Estimates, from a fitted model

# ML-estimated band gap [electronvolts]; ML-estimated formation enthalpy per atom [eV/atom]; ML-estimated static dielectric constant; ML-estimated mean atomic volume [Å^3]; ML-estimated modulus of elasticity [GPa]
CaZn2Sb0.5As1.5: 0.64, -0.68, 19.7, 22.2, 72
EuIn2P1.98As0.02: 0.43, -0.79, 17.7, 25.5, 85
Ca4Ga4GeSe12: 2.46, -1.3, 11.9, 25.6, 49.6
Cs3BiTe3: 1.39, -1.0, 8.6, 48.0, 15.7
Sr3Mg2Si8As2O26: 6.38, -3.0, 7.5, 12.30, 145
Si(MoO4)2: 3.39, -2.2, 7.8, 13.44, 86
RbLaZnIn4Te9: 1.28, -0.72, 12.8, 34.8, 34.0
Tl3SbSe3: 1.26, -0.35, 34.2, 29.5, 17.3